| Compound | Space group | Case | Method | Remark | Transition level below conduction band (0/-1) [eV] |
|---|---|---|---|---|---|
| ordered In0.875Al0.125As | F-43m, cubic | Mg replacing Al (Mg_Al) | ML-r2SCAN+rVV10 with HSE06 band edges | further charges may be stable | 0.66 |